Crystal & Space group & Case & Method & Remark & Result \\
\hline
amorphous Ge49P13Te38 & - & - & ML-r2SCAN+rVV10 & a learned potential made the glass & Young's modulus 36 GPa \\
junction between β-(Al0.375Ga0.625)2O3 and β-Al0.5In0.25Ga1.25O3, pseudomorphic on β-Ga2O3(−201) & - & - & an ML model of a dielectric-dependent hybrid with spin–orbit coupling & this method failed a lab check & conduction band offset of β-Al0.5In0.25Ga1.25O3 with respect to β-Al0.75Ga1.25O3 -0.3 eV \\
Cs3CaF5 & P4/mbm & (100) surface & ML-r2SCAN+rVV10 & - & valence band maximum below the vacuum level 5.8 eV \\
ZnSiO3 & R3c & interstitial O & ML-HSE06 & further charges may be stable & transition level ε(+/0) measured from the VBM 0.8 eV \\
ZnCdGe2P4 & I-4 & interstitial H atom (H_i) & an ML model of the study of a defect (r2SCAN, against HSE06's band edges) & further charges may be stable & mid-gap defect formation energy in the most favourable chemical-potential limit 1.6 eV \\
Ni5B6 & Cmmm & - & ML-r2SCAN, quasi-harmonic to first order & - & r²SCAN orientation-averaged coefficient of linear thermal expansion at 300 K 9 ×10⁻⁶ K⁻¹ \\
Pt4Ge & I4/m & - & ML-r²SCAN & - & shear modulus G 38 GPa \\
VLiSi2O6 pyroxene & - & Li diffusing interstitially, ion charge: 1, path: the easiest & ML-r2SCAN+U on a learned potential's paths & - & E_m 0.6 eV \\
amorphous Si71Zr16La13 oxynitride with 35% N & - & - & ML-r²SCAN & a learned potential made the glass & low-frequency dielectric constant 11 \\
a-In2O3-Ga2O3-SnO2-GeO2 (30.6 mol% SnO2, 25 mol% Ga2O3 and 8.1 mol% GeO2, balance In2O3) & - & - & ML-r2SCAN+rVV10 & a learned potential made the glass & Young's modulus 113 GPa \\
Ag2YSr (001) surface & P4/mmm & - & ML-r²SCAN & - & surface energy 0.7 J/m^2 \\
HfO2 (211) surface & Pbca & - & ML-r²SCAN & - & valence band maximum below the vacuum level 7.0 eV \\
Sn5La12Cs2Te10P3 & Cm & - & ML-r2SCAN+rVV10 & - & ħω_p 1.7 eV \\
Al3Zn5 (211) surface & I4/mcm & - & ML-PBEsol & - & vacuum work function 4.2 eV \\
1L MoS2 with an a-Be0.8Ho0.2O1.1 overlayer & - & - & ML-r2SCAN with hybrid band edges & a learned potential made the glass; this method failed a lab check; 4f levels left out & conduction band offset of Be0.8Ho0.2O1.1 with respect to MoS2 3.7 eV \\
LaV2O4 & P21/c & (001) surface, from the bulk band edges & ML-r2SCAN+U & - & valence band maximum below the vacuum level 3.0 eV \\
monolayer Bi2Te3 on Td-WTe2 & - & - & ML-r2SCAN+rVV10 & - & work per unit area to rigidly separate the interface 0.2 J/m^2 \\
Si0.78125Ge0.21875/Ge on GaAs0.625P0.375(001) & - & - & ML-HSE06 with spin–orbit coupling & this method failed a lab check & valence band offset of Si0.78125Ge0.21875 with respect to Ge -0.7 eV \\
Ca5AsS4 & I4/m & (101) surface & ML-r²SCAN & - & surface energy 0.6 J/m^2 \\
Ta2Ac2CaN6 & I4/mmm & - & ML-r²SCAN & - & electron effective mass 0.3 mₑ \\
Sn3CaF12 & P1 & - & ML-r²SCAN & - & compression modulus 11 GPa \\
InGeSe3 & R-3 & Se diffusing interstitially, path: the easiest & ML-HSE06 on a learned potential's paths & - & E_m 0.6 eV \\
ZrHfBa4Te4S4 & I4/mmm & - & ML-vdW-DF3-opt2 & - & E_form -1.8 eV/atom \\
InLaO3 & Pnma & Sn incorporated on the In sublattice (Sn_In) & ML-r2SCAN with HSE06 band edges & further charges may be stable & transition level ε(+/0) measured from the VBM 4.3 eV \\
SnBa4P4 & P42/nmc & - & ML-r2SCAN+rVV10 & without LO-TO splitting & highest phonon wavenumber at q = 0 (without LO–TO splitting) 318 cm-1 \\
Ga2Sr8P & C2/m & - & ML-r²SCAN & - & predicted E_g 0.0 eV \\
a-As40S12Te48 & - & - & an ML model of a learned potential & - & density 5.0 g/cm^3 \\
LiZn3Ga & Cmcm & (150) surface & ML-r2SCAN+rVV10 & - & vacuum work function 4.0 eV \\
Fm-3m Ir(110) on Pnnm InS(010) & - & - & ML-r2SCAN+rVV10 with HSE06 band edges & this method failed a lab check & E_c − E_F at the interface 0.9 eV \\
Pmmn CuTe(001) on I41/amd Mg2NF(001) & - & - & ML-r2SCAN+rVV10 with HSE06 band edges & this method failed a lab check & E_c − E_F at the interface 2.9 eV \\
Au(111) bonded to NaF(001) (rock salt type) & - & - & ML-r2SCAN+rVV10 & this method failed a lab check & interfacial cleavage energy 0.4 J/m^2 \\
Mo2Nb6Rb3P3Se36 & P-1 & - & ML-r2SCAN+rVV10 & - & shear modulus G 11 GPa \\